Estimates for ideal, clean interfaces

bcc Li(100) with a hexagonal C(0001) overlayer | ML-predicted r2SCAN+rVV10 | work of separation 0.8 J m⁻²
β-Mo2N(100) with a tetragonal TiAl(110) overlayer | ML-predicted r2SCAN+rVV10 | work of separation 4.28 J m⁻²
NaCl-type NaH(100) with a L10 NbIr(101) overlayer | ML-predicted r2SCAN+rVV10 (remark: this method failed a lab check: work of separation) | work of separation 1.14 J m⁻²
monoclinic HfS3(001) with a D88 Ti5Si3(10-10) overlayer | ML-predicted r2SCAN+rVV10 (remark: this method failed a lab check: work of separation) | work of separation 3.47 J m⁻²
tetragonal Sr2TiO4(001) with a rhombohedral Zr3O(10-11) overlayer | ML-predicted r2SCAN+rVV10 (remark: this method failed a lab check: work of separation) | work of separation 1.47 J m⁻²
tetragonal MnGa(001) with an orthorhombic ZrSi(010) overlayer | ML-predicted r2SCAN+rVV10 | work of separation 3.2 J m⁻²
Zr(0001) on a B2O3(01−11) substrate | ML-predicted r2SCAN+rVV10 (remark: this method failed a lab check: a work of adhesion's change between two substrates) | work of separation 1.21 J m⁻²
Fm-3m SnF3(100) on C2/c Li3TaO4(001) | ML-predicted r2SCAN+rVV10 | work of separation 0.6 J m⁻²
cubic TiN(100) with a MoSi2-type TaNi2(001) overlayer | ML-predicted r2SCAN+rVV10 | work of separation 3.61 J m⁻²
tetragonal K2PtCl4(201) with a monoclinic SrSiO3(11-1) overlayer | ML-predicted r2SCAN+rVV10 | work of separation 0.62 J m⁻²
Ti(0001) on a TaN-terminated Ta2N(11−21) substrate | ML-predicted r2SCAN+rVV10 (remark: this method has passed no lab check, and failed one on pairs that react) | work of separation 4.48 J m⁻²
monoclinic GeS2(001) with a L21 Co2MnAl(111) overlayer | ML-predicted r2SCAN+rVV10 (remark: this method failed a lab check: work of separation) | work of separation 2.46 J m⁻²
Co(0001) on an OsB2(210) substrate | ML-predicted r2SCAN+rVV10 (remark: this method has passed no lab check, and failed one on pairs that react) | work of separation 3.68 J m⁻²
orthorhombic LaAsTe(101) with a cubic ZrO2(111) overlayer | ML-predicted r2SCAN+rVV10 | work of separation 0.64 J m⁻²
rhombohedral BiFeO3(11-20) with a perovskite GdGaO3(001) overlayer | ML-predicted r2SCAN+rVV10 | work of separation 3.08 J m⁻²
trigonal Sm2O2S(01-11) with a fluorite-type PtIn2(111) overlayer | ML-predicted r2SCAN+rVV10 (remark: this method failed a lab check: work of separation) | work of separation 0.73 J m⁻²
tetragonal FeNi(001) with a kagome CoSn(20-21) overlayer | ML-predicted r2SCAN+rVV10 | work of separation 3.46 J m⁻²
cubic PbSe(111) with a tetragonal SrGa4(101) overlayer | ML-predicted r2SCAN+rVV10 (remark: this method failed a lab check: work of separation) | work of separation 1.02 J m⁻²
I4/mcm Ta2Ni(211) on P63/mmc Ti3SiC2(0001) | ML-predicted r2SCAN+rVV10 | work of separation 5.16 J m⁻²
cubic SrHg(100) with an orthorhombic PtGe2(110) overlayer | ML-predicted r2SCAN+rVV10 | work of separation 2.13 J m⁻²
Pnma Sr2Sn(100) on P-1 HfZrO4(001) [baddeleyite (001)] | ML-predicted r2SCAN+rVV10 | work of separation 1.11 J m⁻²
β-Ta2N(11-2-1) with a hexagonal TaB2(0001) overlayer | ML-predicted r2SCAN+rVV10 | work of separation 5.33 J m⁻²
Fm-3m Co2MnGa(110) on I-42d CuInS2(110) | ML-predicted r2SCAN+rVV10 (remark: this method failed a lab check: work of separation) | work of separation 1.77 J m⁻²
hexagonal Tm(0001) with an α-Th(111) overlayer | ML-predicted r2SCAN+rVV10 | work of separation 2.48 J m⁻²